These calculated values have been blurred a little, so none is exact

The S–As complex (S_Ge–As_Ge) in diamond-cubic Ge (space group #227) was studied in approximate HSE06 (remark: at or just beyond a band edge in HSE06), where its E(+/-) - E_VBM equals 0.73 eV.
Within approximate r²SCAN, interstitial Ti diffusion in zinc-blende CdTe (q=+2, unpaired electrons: 2) is found to have a 3D migration barrier of 1.22 eV.
Within approximate r²SCAN, In migration by the interstitial mechanism in Y3Al5O12 (space group Ia-3d) (garnet, charge +1) is found to have a 3D migration barrier of 0.54 eV.
The H–Cu complex (Hᵢ–Cu_Ga) in cubic AsGa was studied in approximate HSE06, where its pair binding energy for Fermi energy at the valence band edge (energy cost of separating the pair) equals 0.57 eV.